Learned estimates of DFT results for possibly hypothetical materials (not simulated directly)

compound, space group, system, theory, result
orthorhombic CaNi2Si, "Pmmn, No. 59", "neutral Si-site vacancy, Si-rich growth conditions", ML-r2SCAN meta-GGA, formation energy 3.66 eV
Ir2Si on β-Ga2O3(001), -, -, ML-r2SCAN meta-GGA, interface energy 1.23 J/m²
tetragonal As4HfTa4(1 1 0) slab, "I4/m, No. 87", -, ML-RPBE, adsorption energy of OH by RPBE -1.00 eV
triclinic BiCr8Cu3Pd24Pt24, "P-1, No. 2", -, ML-r2SCAN+U+rVV10, shear modulus 71 GPa